## monoclinic KThSe$_{2}$F (P2$_{1}$/m), diffusion of interstitial fluorine, ion charge: -1, path: the easiest
ML-r²SCAN+rVV10 on a learned potential's paths results
diffusion barrier: 0.52 eV

## monoclinic Mg$_{5}$(BO$_{3}$)$_{3}$F (Cm), diffusion of interstitial fluorine, ion charge: -1, path: the easiest
ML-HSE06 on a learned potential's paths results
diffusion barrier: 0.23 eV